## MgAs2 [P43212], Fe-on-As substitution
ML-DD-RSH-CAM results
remark: further charges may be stable
charge-state transition level (0/−1) referenced to the VBM: 1.14 eV

## Zn2Ge2AsP3 [C2], Li-on-Zn substitution
ML-r2SCAN with HSE06 band edges results
remark: further charges may be stable
charge-state transition level (0/−1) referenced to the VBM: 0.01 eV